Learned estimates of DFT results for known or invented materials (not calculations).

Task: estimate the ML-r²SCAN result for Ga9Sb7Se9 (Pbcm, orthorhombic) (temperature: 300).
Answer: average LTC at 300 K excluding isotope scattering, from r2SCAN Boltzmann transport calculations 3 W/(m K)

Task: estimate the ML-r²SCAN+rVV10 result for amorphous ZrO2–P2O5 (93.6 mol% ZrO2, 6.4 mol% P2O5) (remark: a learned potential made the glass).
Answer: Young modulus 124 GPa

Task: estimate the ML-r²SCAN result for the Pt3In/amorphous HfO2 interface (remark: a learned potential made the glass).
Answer: unrelaxed work of adhesion 1.3 J/m^2

Q: What does ML-r²SCAN+rVV10 with HSE06 band edges give for a film of trigonal CaZn2P2(10-11) on hexagonal CaIn2P2(0001)?
A: The valence band discontinuity ΔEv (positive if higher in the film) is -0.4 eV.

Task: estimate the ML-r²SCAN result for DyGaSi (Cmcm).
Answer: unscreened plasma frequency 4.6 eV

Task: estimate the ML model of a dielectric-dependent hybrid + SOC result for the Na0.5K0.5NbO3/PbZrO3 interface (substrate: Sr0.5Ca0.5HfO3(001)) (remark: this method failed a lab check).
Answer: conduction band discontinuity ΔEc (positive if higher in the second layer) 1.1 eV

Task: estimate the ML-r²SCAN+rVV10 with HSE06 band edges result for a film of tetragonal BiOI(001) on monoclinic AlNbO4(20-1).
Answer: valence band discontinuity ΔEv (positive if higher in the film) -0.2 eV

Q: What does ML-r²SCAN give for AsFO2 (C2/c, monoclinic)?
A: The valence-band hole effective mass is 5 mₑ.